BiPd6Zn(111) slab [P4/mmm, no. 123] by ML-r2SCAN meta-GGA → work function 4.47 eV
β-Y0.5In0.25Ga1.25O3/β-Al1.5In0.25Ga0.25O3, coherently strained to (−201)-oriented β-Ga2O3 by an ML model of a dielectric-dependent hybrid + SOC (remark: this method failed a lab check) → hole barrier from the first layer into the second 0.37 eV
AlMoW2(100) slab [Ama2, no. 40] by ML-r2SCAN+rVV10 → surface energy 3.29 J/m2
VPd3 on GaN(0001) by ML-r2SCAN with HSE06 band edges (remark: this method failed a lab check) → electron barrier 1.08 eV
SrCa2Au4 [Immm] by ML-r2SCAN meta-GGA → predicted band gap 0.00 eV
AlLiK2P2 [Ibam, no. 72] by ML-r2SCAN meta-GGA → static dielectric constant 9.8
C17H14BrNO4 [P2_12_12, no. 18], at 300 K by ML-r2SCAN meta-GGA → isotopically pure lattice thermal conductivity 1.21 W/(m K)
Mn3TeAu2S2 [P4/nmm, no. 129] by ML-r2SCAN, from the Fermi surface → mean plasma frequency 1.87 eV